Machine-learning estimates for materials that may not exist (not calculations)

We ran ML-r²SCAN+rVV10 on Y5AgTe4 (space group I4/m) and found that its elastic constant C66 is 34.0 GPa. When AgAs2Se (space group P3m1) is calculated with ML-r²SCAN+rVV10, the product of resistivity and electron mean free path along the least favourable axis is 34.7 ×10⁻¹⁶ Ω m². We ran ML-r2SCAN on TmWO4Br (space group I-4) (at 300 K) and found that its lattice thermal conductivity is 1.52 W m-1 K-1. We ran ML-r2SCAN on GeCo5Ga (space group P6_3/m) and found that its lowest plasmon energy is 17.8 eV.